Output of a DFT surrogate for real and hypothetical materials (not calculations):

With ML-r²SCAN with HSE06 band edges, we obtain for a Cr_Hf center in cubic Ca₆HfO₈ [Fm-3m, #225] (remark: further charges may be stable) a (0/-1) CTL above the VBM of 2.91 eV.
Calculations on cubic Mo₃Fe₃C [Fd-3m, #227] with ML-DFT (r2SCAN) (remark: without LO-TO splitting) yield an ω_max(Γ) of 646 cm^-1.
With ML-r²SCAN+rVV10, we obtain for orthorhombic Cs₂RbAg₃Sb₂ [Pca2₁, #29] a bulk modulus of 18.6 GPa.
With ML-DFT (r2SCAN), we obtain for orthorhombic ScNb₂In₄BO₁₄ [Cmcm, #63] a hole effective mass of 2.61 m₀.
Calculations on glassy Al₆Sb₅₃Se₄₁ with ML-r²SCAN+D3 (remark: a learned potential made the glass) yield an energy of formation (E_form) of -0.18 eV atom⁻¹.
With ML-r²SCAN+rVV10 with HSE06 band edges, we obtain for an Al_Mg center in monoclinic Mg₂HgTe₃ [Cc, #9] (at the defect's most favorable μ limit) (remark: further charges may be stable) a defect formation energy at mid-gap of 0.07 eV.
With an ML model of the study of a defect (r²SCAN, against HSE06's band edges, with one trapped carrier's self-interaction removed), we obtain for V on Al's site in InAl3As4 [P-43m] (remark: further charges may be stable) a defect formation energy at mid-gap under the most favorable growth conditions of 1.18 eV.
Calculations on the Pb(100)–single-layer GaTe interface with ML-r²SCAN+rVV10 with HSE06 band edges (remark: this method failed a lab check) yield a φBn of 0.49 eV.
With ML-DFT (r2SCAN), we obtain for triclinic hafnium(IV) fluoride (HfF₄) [P-1, #2] (evaluated at temperature T = 300 K) a phonon thermal conductivity of the isotopically pure crystal of 3.4 W m-1 K-1.
Calculations on the (112) surface of tetragonal yttrium disulfide (YS₂) [P4/nmm, #129] with ML-DFT (r2SCAN) yield a γ_surf of 0.56 J m⁻².
With ML-r²SCAN+U, we obtain for monoclinic Be₇Nb₂O₁₂ [C2, #5] a hole effective mass of 3.3 m₀.
With ML-DFT (r2SCAN), we obtain for orthorhombic FrCN₇ [P2₁2₁2₁, #19] an ε(0) of 4.87.
Calculations on orthorhombic Co₆Pt₃Au₂S₄ [Pmma, #51] with ML-DFT (r2SCAN) yield a modulus of rigidity of 41.8 GPa.
With ML-r²SCAN with HSE06 band edges, we obtain for a N_S center in orthorhombic MgSeS₃ [Pnma, #62] (remark: further charges may be stable) a (0/-1) CTL above the VBM of 0.85 eV.
With ML-HSE06+SOC, we obtain for Al0.0625Ga0.9375As/GaAs0.0625P0.8125Sb0.125 on GaAs(001) (remark: this method failed a lab check) a hole barrier from Al₀.₀₆₂₅Ga₀.₉₃₇₅As into GaAs₀.₀₆₂₅P₀.₈₁₂₅Sb₀.₁₂₅ of 0.01 eV.
Calculations on hexagonal V₆Ga₂P [P-62m, #189] with ML-DFT (r2SCAN) yield an E_f of -0.43 eV atom⁻¹.